Learned estimates of DFT results for materials that may not exist (not first-principles results).

ML-r²SCAN run on La9Cu24Ge5Sb6Pd36 (Cm, monoclinic) finished: Young's modulus = 101 GPa
ML-r²SCAN run on La2Ca2InGa (P-6m2) finished: Young's modulus = 61 GPa
ML-r2SCAN+rVV10 run on Be2RhS4 (Ibca, orthorhombic) finished: Young's modulus = 109 GPa
ML-r2SCAN+rVV10 run on Ca2GeAs2 (P2_1/c, monoclinic) finished: Young's modulus = 79 GPa